Surrogate-model predictions

## HfO2 in Pca21, C on Hf's site next to Lu on Hf's site
estimated HSE06 results
binding energy E_b (> 0 is attractive) for C_Hf•• + Lu_Hf′ → (C_Hf-Lu_Hf)•: 0.93 eV

## 4H-SiC in P63mc, Sc on Si's site next to interstitial Ni
ML-predicted HSE06 results
binding energy E_b (> 0 is attractive) for Sc_Si′ + Niᵢ× → (Sc_Si-Niᵢ)′: 0.49 eV